Ho$_{3}$NbRu$_{4}$ (I4/mmm) was studied in ML-r2SCAN, where its visible light transmittance of a 10 nm film equals 23.4 %.